The numbers that follow are not calculations or measurements: all are machine-learned estimates of what the specified method would give. Some random noise has been added.

If you need the pairing energy (positive if bound) for neutral pair from neutral constituents for the Sn–Sn complex (Sn_Si–Sn_Si) in Si-I, ML-hybrid DFT (HSE06) gives about -0.49 eV.
The table lists the ML-hybrid DFT (HSE06) binding energy E_b (neutral pair from neutral constituents, positive if bound) for the Ga_Si–N_Si complex in zinc-blende Si0.5Ge0.5 (#216, ordered alloy) as 1.15 eV.
For the Mn–O complex (Mn_Si–O_Si) in Si, the binding energy of the complex for neutral pair from neutral constituents (positive means attraction) expected from ML-hybrid DFT (HSE06) is about 1.8 eV.
With ML-hybrid DFT (HSE06), the interstitial-to-cluster binding energy for an extra platinum atom between lattice sites held at the dopant-decorated vacancy S4V in Ge (remark: all defects neutral) is about 1.6 eV.
